Within ML-r2SCAN, molybdenum antimonide (space group Im-3m, no. 229) is found to have a ρ(300 K) of 278 uOhm cm.
ytterbium orthoaluminate (space group Fdd2, no. 43) was studied in ML-r2SCAN, where its predicted energy band gap equals 0.55 eV.
Within ML-r2SCAN, NbGa3 on Ga2AsP(110) is found to have a specific interfacial energy of 1.15 J/m^2.
Within ML-r2SCAN, Cs4Li4Ag2Ga2Se5S3 (space group P2) is found to have an ion-clamped dielectric constant (r²SCAN) of 4.53.
Within ML-r2SCAN+rVV10, I4/mcm W5Si3(110) on P42/nmc HfO2(001) (remark: this method failed a lab check) is found to have a W_sep of 1.84 J/m^2.
Sc5Bi4Se (space group I4/m, no. 87) was studied in ML-PBEsol + SOC, where its ρ(300 K) equals 30.4 uOhm cm.
Within ML-r2SCAN+rVV10, Y2MnGaSe5 (space group Cmc21, no. 36) is found to have a ΔH_f of -1.49 eV per atom.
amorphous SiO2/HfO2 with an oxide layer of Sm was studied in ML-r2SCAN (remark: a learned potential made the glass; this method failed a lab check; the HfO2 is largely crystalline), where its ΔV_T equals -0.492 V.
crystalline Hf3NbN4 on a-SiO2 was studied in ML-r2SCAN (remark: a learned potential made the glass), where its work of separation W_sep without relaxation equals 0.56 J/m^2.
Within ML-r2SCAN with hybrid band edges, an a-Si0.8Lu0.2O1.16N0.5/Si stack (remark: a learned potential made the glass; this method failed a lab check) is found to have a conduction band offset (insulator relative to the semiconductor) of 2.14 eV.
crystalline NbTaC2 on a-HfO2 was studied in ML-r2SCAN (remark: a learned potential made the glass; this method failed a lab check), where its effective work function (EWF) equals 4.00 eV.
Within ML-r2SCAN+rVV10 with HSE06 band edges, the AlF3(11−20)/Cu(111) interface is found to have a φ_Bn of 1.78 eV.
P16H15BrN2OS2 (space group P21/c, no. 14) was studied in ML-HSE06, where its predicted energy band gap equals 3.68 eV.
The neutral Ca vacancy (V_Ca) in CaAuIn (space group P-6m2, no. 187) (Ca-rich conditions) was studied in ML-r2SCAN, where its E_form equals 2.64 eV.
The interchange of one Mg atom and one In atom in Mg2InVN4 (space group Pmn21, no. 31) (charge: 0) was studied in ML-r2SCAN, where its total energy change on exchanging the positions of two nearby atoms equals 0.53 eV.
Within ML-r2SCAN, BaZr11C4N3 (space group P4/nmm, no. 129) is found to have a modulus of rigidity (G) of 76 GPa.
the CsLi3Ni2O6 (131) surface (space group C2/m, no. 12) was studied in ML-r2SCAN, where its surface energy γ equals 0.75 J/m^2.
Within ML-r2SCAN, Ba7La2ZnIn7Te15 (space group C2/m, no. 12) is found to have a ρ(300 K) of 159 uOhm cm.
I4/mmm Ba4As2O(001) on Fm-3m Cs2ZrCl6(100) was studied in ML-r2SCAN+rVV10 (remark: this method failed a lab check), where its W_sep equals 0.26 J/m^2.
Within ML-HSE06 + SOC, the junction between In0.1875Al0.8125Sb and Al0.0625Ga0.9375Sb, coherently strained to (110)-oriented InAs (remark: this method failed a lab check) is found to have a conduction band offset (second layer relative to the first layer) of -0.26 eV.
the Ni2Si(210)/Sr(001) interface was studied in ML-r2SCAN+rVV10 (remark: this method failed a lab check), where its W_sep equals 2.08 J/m^2.
The neutral Ni vacancy (V_Ni) in Ru2NiGa3 (space group P-3m1, no. 164) (Ni-rich conditions) was studied in ML-r2SCAN, where its E_form equals 0.81 eV.
Within ML-r2SCAN, a ZrOs2/Ge(111) Schottky junction is found to have a specific interfacial energy of 0.50 J/m^2.
Mg10Te8SeS (space group P3m1, no. 156) was studied in ML-HSE06, where its electronic dielectric constant equals 4.80.